Formula & Symmetry & Case & Theory & Remark & Result \\
\hline
LaRu$_{2}$ contact on Ge(111) & - & - & ML-DFT (r2SCAN) & - & interface energy -1.34 J/m² \\
SnO$_{2}$(100) covered by BaSe$_{3}$(001) & - & - & ML-r2SCAN+rVV10 with HSE06 band edges & - & valence offset (film less substrate) 2.33 eV \\
amorphous Hf81Si16Al3 oxynitride with 41% N & - & - & ML-r2SCAN+rVV10 & a learned potential made the glass & Young's modulus 159 GPa \\
monoclinic Au2 Pd3 Sb2 & P2/m & - & ML-DFT (r2SCAN) & - & plasma frequency 5.08 eV \\
cubic Ca1 F6 Pb1 & Fm-3m & - & ML-DFT (r2SCAN) & - & static dielectric constant 4.94 \\
amorphous Si$_{0.53}$Al$_{0.19}$Ba$_{0.18}$Ca$_{0.1}$O$_{0.574}$N$_{0.701}$ & - & - & ML-r2SCAN+rVV10 & a learned potential made the glass & density 3.56 g/cm³ \\
BaP2O6 & C2 & - & ML-r2SCAN+rVV10 & - & shear modulus 26.3 GPa \\
amorphous Si63Ti37 oxynitride with 38% N & - & - & ML-DFT (r2SCAN) & a learned potential made the glass & predicted gap with tail states 1.93 eV \\
β-Al0.5Ga1.5O3/β-Al0.25In0.25Ga1.5O3 on β-Al0.5Ga1.5O3(010) & - & - & an ML model of a dielectric-dependent hybrid + spin-orbit coupling & this method failed a lab check & electron barrier from the first layer into the second -0.53 eV \\
TmAG (Tm$_{3}$Al$_{5}$O$_{12}$) & - & (100) slab, from the bulk band edges & ML-hybrid DFT (HSE06) & 4f levels left out & ionization energy 8.04 eV \\
cubic Pt2 Sn1 Tm1(110) & Fm-3m & - & ML-DFT (r2SCAN) & - & work function 3.80 eV \\
interface between a-Tm$_{2}$O$_{3}$ and SiGe & - & - & ML-r2SCAN with hybrid band edges & a learned potential made the glass; this method failed a lab check; 4f levels left out & electron barrier 2.04 eV \\
SrZrO$_{3}$–PbTiO$_{3}$ heterointerface on KNbO$_{3}$(001) & - & - & an ML model of a dielectric-dependent hybrid + spin-orbit coupling & this method failed a lab check & hole barrier from the first layer into the second -1.58 eV \\
orthorhombic Ag1 O24 Sc23 Te12 & Pmm2 & - & ML-HSEsol & - & formation energy -2.93 eV per atom \\
hexagonal Ca1 Cu1 Pt1 Sb1(10-10) & P-6m2 & - & ML-r2SCAN+rVV10 & - & work function 3.74 eV \\
interface between a-La$_{0.9}$Sr$_{0.1}$O$_{1.24}$N$_{0.14}$ and monolayer WS$_{2}$ & - & - & ML-r2SCAN with hybrid band edges & a learned potential made the glass; this method failed a lab check & electron barrier 2.73 eV \\
orthorhombic Ac1 Cu3 & Pnma & - & ML-r2SCAN+rVV10 & - & formation energy -0.10 eV per atom \\
cubic ordered In$_{0.25}$Ga$_{0.75}$P & P-43m & point defect Mg$_{\mathrm{Ga}}$ & ML-r2SCAN with HSE06 band edges & further charges may be stable & transition level above valence band (+1/0) 0.01 eV \\
monoclinic Ce1 K2 Li2 S4(110) & C2/m & - & ML-DFT (r2SCAN) & - & surface energy 0.38 J/m² \\
monoclinic Cu5 In1 Te4 & Cm & - & ML-r2SCAN+rVV10 & - & plasma frequency 1.73 eV \\
LaHoB4C4 & P4/mbm & - & ML-DFT (r2SCAN) & - & plasma energy in r2SCAN 4.72 eV \\
trigonal Cr1 O6 Sm1 Te1(10-12) & P-31c & - & ML-r2SCAN+U & 4f levels left out & ionization energy 5.36 eV \\
CuPd(110) on MoO2(010) (tugarinovite structure) & - & - & ML-r2SCAN+rVV10 & this method failed a lab check & work of separation 1.18 J/m² \\
Ti8CrGe2 & Immm & - & ML-DFT (r2SCAN) & - & predicted band gap 0.00 eV \\